Machine-learning estimates, not calculations

crystal; functional; remark; result
I4/mmm NbGa3(001) on Imma Zn2SnO4(001) [spinel (100)]; ML-r2SCAN+rVV10; this method failed a lab check: work of separation; work of interfacial separation 1.5 J/m2
fcc rhodium (110)/hexagonal Zr5Si3 (10-10); ML-r2SCAN+rVV10; -; work of interfacial separation 5.2 J/m2
Pd(111) on In2O3(0001) (corundum structure); ML-r2SCAN+rVV10; this method failed a lab check: a work of adhesion's change between two substrates; work of separation (WoS) 1.4 J/m2
hexagonal carbon (0001)/hexagonal strontium (0001); ML-r2SCAN+rVV10; -; work of interfacial separation 1.1 J/m2
Pca21 CoAsS(010) on I4/mcm AgAuF4(100); ML-r2SCAN+rVV10; -; work of interfacial separation 0.9 J/m2
potassium (110) deposited on Re-terminated rhenium diboride-type rhenium diboride (0001); ML-r2SCAN+rVV10; this method has passed no lab check, and failed one on pairs that react; work of separation (WoS) 1.1 J/m2
B2 HoRh (100)/tetragonal barium orthostannate (001); ML-r2SCAN+rVV10; this method failed a lab check: work of separation; work of interfacial separation 1.2 J/m2
cubic niobium-germanium (100)/orthorhombic indium phosphate (011); ML-r2SCAN+rVV10; this method failed a lab check: work of separation; work of interfacial separation 2.7 J/m2
gallium selenide (0001) (P6_3/mmc)/monoclinic yttrium oxyorthogermanate (20-1); ML-r2SCAN+rVV10; -; work of interfacial separation 0.4 J/m2
Pm-3m VIr3(110) on Pnma CaTiO3(001); ML-r2SCAN+rVV10; this method failed a lab check: work of separation; work of interfacial separation 2.6 J/m2
hexagonal silicon nitride (10-10)/cubic barium fluoride (111); ML-r2SCAN+rVV10; -; work of interfacial separation 1.4 J/m2
Pa-3 PdSb2(110) on P-3m1 Tm2O2S(0001); ML-r2SCAN+rVV10; this method failed a lab check: work of separation; work of interfacial separation 0.8 J/m2